Estimated by a model fitted to DFT

Be on Mo's site next to N on S's site in 2H-MoS2 in P63/mmc was studied in ML-HSE06, where its pairing energy (> 0 is attractive) for Be_Mo[0] + N_S[0] -> (Be_Mo–N_S)[0] equals 0.38 eV. Within estimated HSE06, a pair made of Mo on the Hf site and interstitial F in o-HfO₂ in Pca2₁, no. 29 is found to have a pairing energy (> 0 is attractive) for Mo_Hf[−3] + Fᵢ[−1] -> (Mo_Hf–Fᵢ)[−4] of -0.08 eV. Within ML-HSE06, a pair made of S on the O site and a missing In atom in bixbyite In₂O₃ is found to have a pairing energy (> 0 is attractive) for S_O[+4] + v_In[+1] -> (S_O–v_In)[+5] of 6.71 eV. Interstitial Be next to interstitial Co in zinc-blende GaAs in F-43m was studied in ML-estimated HSE06, where its pairing energy (> 0 is attractive) for Beᵢ[0] + Coᵢ[+1] -> (Beᵢ–Coᵢ)[+1] equals 0.42 eV. A pair made of Si on the Sn site and W on the Sn site in tetragonal rutile SnO₂ was studied in ML-HSE06, where its pairing energy (> 0 is attractive) for Si_Sn[0] + W_Sn[+2] -> (Si_Sn–W_Sn)[+2] equals 0.39 eV. A pair made of a substitutional Sr impurity and interstitial Mn in Si was studied in ML-predicted HSE06, where its pairing energy (> 0 is attractive) for Sr_Si[+1] + Mnᵢ[+1] -> (Sr_Si–Mnᵢ)[+2] equals 1.18 eV. Within estimated HSE06, a pair made of Sr on the Zr site and interstitial Cr in monoclinic ZrO₂ in P2₁/c, no. 14 is found to have a pairing energy (> 0 is attractive) for E_F = E_v + E_g/2 of 1.25 eV. Within ML-estimated HSE06, a pair made of Be on the B site and Nb on the B site in h-BN in P6₃/mmc, no. 194 is found to have a pairing energy (> 0 is attractive) for Be_B[−1] + Nb_B[0] -> (Be_B–Nb_B)[−1] of 0.42 eV. A pair made of a substitutional Ga impurity and interstitial vanadium in Ge was studied in surrogate HSE06, where its pairing energy (> 0 is attractive) for Ga_Ge[−1] + vanadiumᵢ[+2] -> (Ga_Ge–vanadiumᵢ)[+1] equals 0.8 eV. A pair made of Sr on the In site and interstitial H in InP was studied in surrogate HSE06, where its pairing energy (> 0 is attractive) for neutral defects equals 2.17 eV. A pair made of Al on the C site and La on the C site in 4H-SiC was studied in estimated HSE06, where its pairing energy (> 0 is attractive) for neutral defects equals 1.57 eV. Within estimated HSE06, a pair made of Mg on the Si site and a missing O atom in hafnon (HfSiO₄) is found to have a pairing energy (> 0 is attractive) for Mg_Si[−2] + v_O[0] -> (Mg_Si–v_O)[−2] of 0.29 eV. A pair made of Sb on the Si site and Zn on the Zr site in zircon (ZrSiO₄) was studied in ML-HSE06, where its pairing energy (> 0 is attractive) for Sb_Si[+1] + Zn_Zr[−1] -> (Sb_Si–Zn_Zr)[0] equals 0.71 eV. Within estimated HSE06, a pair made of As on the O site and Sr on the La site in hexagonal La₂O₃ is found to have a pairing energy (> 0 is attractive) for As_O[0] + Sr_La[−1] -> (As_O–Sr_La)[−1] of 0.17 eV. A pair made of Zn on the Ge site and interstitial Ni in zinc-blende SiGe (long-range-ordered alloy) was studied in ML-HSE06, where its pairing energy (> 0 is attractive) for Zn_Ge[−2] + Niᵢ[0] -> (Zn_Ge–Niᵢ)[−2] equals 0.25 eV. Within estimated HSE06, a pair made of N on the O site and interstitial Ni in monoclinic Ga₂O₃ is found to have a pairing energy (> 0 is attractive) for neutral defects of 1.68 eV. Within ML-estimated HSE06, Cd on Al's site next to Li on Al's site in α-Al2O3 in R-3c is found to have a pairing energy (> 0 is attractive) for E_F = E_v + E_g/2 of -0.87 eV. A pair made of As on the Sn site and Y on the Sn site in romarchite (SnO) was studied in ML-estimated HSE06, where its pairing energy (> 0 is attractive) for As_Sn[+1] + Y_Sn[+1] -> (As_Sn–Y_Sn)[+2] equals 0.02 eV. A pair made of F on the As site and Sr on the In site in CuAu-I ordered InGaAs₂ (long-range-ordered alloy) was studied in ML-HSE06, where its pairing energy (> 0 is attractive) for F_As[+2] + Sr_In[−1] -> (F_As–Sr_In)[+1] equals 1.54 eV. Within estimated HSE06, a pair made of Cl on the N site and Ga on the Al site in AlN is found to have a pairing energy (> 0 is attractive) for E_F = E_v + E_g/2 of 0.13 eV. Within ML-HSE06, a pair made of P on the O site and interstitial H in C-type Y₂O₃ is found to have a pairing energy (> 0 is attractive) for n-type limit, E_F = E_c of -0.03 eV. A pair made of Fe on the Al site and Ga on the Al site in AlAs was studied in ML-predicted HSE06, where its pairing energy (> 0 is attractive) for neutral defects equals 0.04 eV. Within ML-estimated HSE06, a pair made of W on the Ga site and a N interstitial in GaN is found to have a pairing energy (> 0 is attractive) for W_Ga[+1] + Nᵢ[−1] -> (W_Ga–Nᵢ)[0] of 2.15 eV. A pair made of Na on the Cu site and Si on the Cu site in cuprite Cu₂O was studied in ML-predicted HSE06, where its pairing energy (> 0 is attractive) for neutral defects equals 0.25 eV.